Estimated by a model fitted to DFT

Compound  Symmetry  Case  Functional  Result
hexagonal GaN  -  oxygen atom occupying a nitrogen site paired with a tellurium atom occupying a nitrogen site  ML-predicted HSE06  binding energy for O_N(+1) + Te_N(+1) → O_N–Te_N(+2) -0.26 eV
monoclinic HfO2  -  nearest-neighbour pair of Cr at an interstitial site and substitutional Y on the Hf site  ML-HSE06  binding energy, neutral complex from neutral partners 3.76 eV
sapphire (Al2O3)  -  nearest-neighbor pair of tantalum at an aluminum site and copper in place of one aluminum atom  ML-predicted HSE06  binding energy with the Fermi level at mid-gap 2.41 eV
4H-SiC  -  complex of Au on the Si site and Si on the C site  ML-predicted HSE06  neutral complex dissociation energy 1.68 eV
β-Ga2O3  -  Ag replacing a Ga atom paired with As in place of one Ga atom  surrogate HSE06  pair binding energy for a Fermi level at the conduction band's bottom 0.3 eV
quartz-type GeO2  -  nearest-neighbor pair of Si in place of one Ge atom and a K atom occupying a Ge site  ML-predicted HSE06  energy released by the reaction K_Ge(+2) + Si_Ge(0) → K_Ge–Si_Ge(+2) 0.79 eV
diamond cubic Si  Fd-3m  interstitial Cr next to interstitial Li  surrogate HSE06  neutral-state association energy 0.34 eV